Estimated by a model fitted to DFT

Q: What does ML-estimated r2SCAN+rVV10 give for cubic KBr(100) covered by orthorhombic K2S3(010)?
A: The work of separation is 0.3 J/m².

Q: What does ML-estimated r2SCAN+rVV10 give for tetragonal CoPt(101) covered by cubic Mo3Si(111)?
A: The work of separation is 4.18 J/m².

Q: What does ML-estimated r2SCAN+rVV10 give for cubic Mo3Ge(111) covered by fcc Al(111)?
A: The work of separation is 3.84 J/m².

Q: What does ML-estimated r2SCAN+rVV10 give for cubic MgSe(100) covered by rock-salt KI(100)?
A: The work of separation is 0.25 J/m².

Task: estimate the ML-estimated r2SCAN+rVV10 result for tetragonal Cr5B3(112) covered by cubic YH2(111).
Answer: work of separation 2.74 J/m²

Task: estimate the ML-estimated r2SCAN+rVV10 result for trigonal Ag2F(01-11) covered by orthorhombic YSi(010).
Answer: work of separation 2.62 J/m²

Q: What does ML-estimated r2SCAN+rVV10 give for hexagonal Pt2Ge(10-11) covered by hexagonal Ti(10-10)?
A: The work of separation is 5 J/m².

Task: estimate the ML-estimated r2SCAN+rVV10 result for orthorhombic Ru5Si3(010) covered by orthorhombic YGe3(001).
Answer: work of separation 3.15 J/m²

Task: estimate the ML-estimated r2SCAN+rVV10 result for tetragonal AgInS2(101) covered by WC-type ZrTe(10-11) (remark: this method failed a lab check: work of separation).
Answer: work of separation 2.03 J/m²

Q: What does ML-estimated r2SCAN+rVV10 give for cubic HoTe(100) covered by tetragonal Co2B(101)?
A: The work of separation is 2.29 J/m².

Q: What does ML-estimated r2SCAN+rVV10 give for cubic Co2MnGa(100) covered by bcc Cr(110)?
A: The work of separation is 4.66 J/m².

Q: What does ML-estimated r2SCAN+rVV10 give for Pnnm PtGe2(110) on Fm-3m KCl(100) (remark: this method failed a lab check: work of separation)?
A: The work of separation is 0.25 J/m².